Learned estimates of DFT results for materials that may not exist (not simulated directly):

[ML-r²SCAN] SmMo2In4 (Cmcm), neutral missing In atom (VIn), at the In-rich extreme: defect formation energy = 1.7 eV
[ML-r2SCAN+rVV10] K2Se (Pnma), at 300 kelvin: isotopically pure lattice thermal conductivity = 0.8 W/(m K)
[ML-r²SCAN] amorphous Zr22Co36Ti33Ta9 (remark: a learned potential made the glass): density = 7.7 g/cm³
[ML-r²SCAN] Ca3MnNb3N8 (001) (Cmme): surface energy = 1.2 J/m2
[ML-r2SCAN+rVV10 with HSE06 band edges] Zr-terminated SrZrO3 (101) covered by Pt3Sn (111): electron barrier = 2.6 eV
[ML-r2SCAN+rVV10] Pm-3m ScPt(110) on Fm-3m CaSe(100) (remark: this method failed a lab check): work of separation = 0.9 J/m²
[ML-HSE06] LiCaVO4 (I-4): estimated band gap = 5.4 eV
[ML-r2SCAN+rVV10 with HSE06 band edges] tetragonal ThOS (001)/monoclinic SrBi2O4 (100) stack: valence offset (film less substrate) = -0.7 eV
[ML-r2SCAN+rVV10] cubic C (111) on tetragonal PbBrF (001) (remark: this method failed a lab check): work of separation = 0.6 J/m²
[ML-r²SCAN] Ti2Zr2Zn2CN2 (0001) (P-3m1): work function = 4.3 eV
[ML-r²SCAN] amorphous Ta0.84Ge0.12Si0.04O2.42 (remark: a learned potential made the glass): static dielectric constant = 16
[ML-r²SCAN] Sc2Mo4Al3C3 (Cmcm): plasma frequency = 2.3 eV